Surrogate-model predictions

| Crystal | Functional | Remark | Interfacial work of separation [J/m2] |
|---|---|---|---|
| trigonal MgAl2C2 (0001) on a cubic BP (111)B substrate | ML-r2SCAN+rVV10 | - | 2.13 |
| monoclinic HfTe3 (001) on a cubic RbCaF3 (100) substrate | ML-r2SCAN+rVV10 | this method failed a lab check: work of separation | 0.25 |
| Pt (111) deposited on V2C (111) (ζ-Fe2N structure) | ML-r2SCAN+rVV10 | this method has passed no lab check, and failed one on pairs that react | 4.55 |
| hexagonal Hf2S (10-10) on a hexagonal Ti (10-10) substrate | ML-r2SCAN+rVV10 | - | 3.37 |
| P63/mmc Be(10-11) on P6422 TaSi2(0001) | ML-r2SCAN+rVV10 | - | 3.2 |
| P42/nmc Nb4O5(100) on F-43m SiGe(110) | ML-r2SCAN+rVV10 | this method failed a lab check: work of separation | 2.7 |
| tetragonal GeO2 (100) on a cubic GaP (100) substrate | ML-r2SCAN+rVV10 | - | 0.48 |
| Pnnm FeSe2(001) on P42/mnm TiO2(101) | ML-r2SCAN+rVV10 | - | 0.62 |
| cubic K (110) on an orthorhombic BaH2 (100) substrate | ML-r2SCAN+rVV10 | this method failed a lab check: work of separation | 0.28 |
| W (100) [Pm-3n] on a tetragonal ZrH2 (101) substrate | ML-r2SCAN+rVV10 | - | 3.57 |
| tetragonal Gd2BiO2 (103) on a cubic TbHg (100) substrate | ML-r2SCAN+rVV10 | - | 2.01 |
| tetragonal Mo2N (100) on a monoclinic Ag2ZnSiS4 (010) substrate | ML-r2SCAN+rVV10 | this method failed a lab check: work of separation | 1.37 |
| Pb(111) on S-ended Ti2SC(0001) (211 MAX structure) | ML-r2SCAN+rVV10 | this method has passed no lab check, and failed one on pairs that react | 0.93 |
| tetragonal InGaAs2 (100) [zincblende (110)] on a hexagonal K3Sb (0001) substrate | ML-r2SCAN+rVV10 | - | 0.46 |
| trigonal ZrTe2 (0001) on a monoclinic TiS3 (10-1) substrate | ML-r2SCAN+rVV10 | this method failed a lab check: work of separation | 0.3 |
| cubic ThN (111) on a tetragonal Cs2HgO2 (110) substrate | ML-r2SCAN+rVV10 | this method failed a lab check: work of separation | 3.18 |